Estimated by a model fitted to DFT

[estimated hybrid DFT (HSE06)] bixbyite In2O3, C_In–Li_In pair: binding energy E_b ((C_In-Li_In)′ from C_In^• + Li_In′′, energy released on pairing) = 1.36 eV
[ML-estimated hybrid DFT (HSE06)] 4H-SiC (space group P63mc), Lu_Si–Sc_Si pair: binding energy E_b ((Lu_Si-Sc_Si)′′ from Lu_Si′ + Sc_Si′, energy released on pairing) = -0.47 eV
[ML-predicted hybrid DFT (HSE06)] monoclinic ZrO2 (space group P21/c), In_Zr–Cr_i pair: binding energy E_b ((In_Zr-Cr_i)^••• from In_Zr^× + Cr_i^•••, energy released on pairing) = 0.63 eV
[estimated hybrid DFT (HSE06)] ordered Hf0.5Zr0.5O2 (space group Pc), Al_Zr–Ta_Zr pair, ordered alloy: binding energy E_b ((Al_Zr-Ta_Zr)′′′′′ from Al_Zr′ + Ta_Zr′′′′, energy released on pairing) = -0.23 eV
[surrogate hybrid DFT (HSE06)] ZnO, C_O–Cu_Zn pair: binding energy E_b ((C_O-Cu_Zn)^× from C_O^× + Cu_Zn^×, energy released on pairing) = 0.6 eV
[ML-predicted hybrid DFT (HSE06)] GaN, Hf_Ga–Hf_Ga pair: binding energy E_b (Fermi level at the conduction band minimum, energy released on pairing) = -0.17 eV
[ML-hybrid DFT (HSE06)] InGaZnO4 (space group P2/m), Mg on Zn's site next to Te on O's site, an ordered alloy: binding energy E_b ((Mg_Zn-Te_O)^•••• from Mg_Zn^× + Te_O^••••, energy released on pairing) = 0.15 eV
[ML-predicted hybrid DFT (HSE06)] 2H-MoS2, La_Mo–H_i pair: binding energy E_b ((La_Mo-H_i)^× from La_Mo′ + H_i^•, energy released on pairing) = 0.89 eV
[ML-hybrid DFT (HSE06)] α-quartz SiO2 (space group P3221), Ga_O–Nb_Si pair: binding energy E_b ((Ga_O-Nb_Si)^•• from Ga_O^• + Nb_Si^•, energy released on pairing) = 0.85 eV
[ML-hybrid DFT (HSE06)] monoclinic HfO2, Li_Hf–Ti_Hf pair: binding energy E_b ((Li_Hf-Ti_Hf)′′′′ from Li_Hf′′′ + Ti_Hf′, energy released on pairing) = -0.47 eV
[ML-predicted hybrid DFT (HSE06)] zinc-blende GaAs (space group F-43m), Be on Ga's site next to F on As's site: binding energy E_b (Fermi level in the middle of the gap, energy released on pairing) = 1 eV
[estimated hybrid DFT (HSE06)] diamond (C), Ge_C–O_i pair: binding energy E_b ((Ge_C-O_i)^× from Ge_C^× + O_i^×, energy released on pairing) = 0.03 eV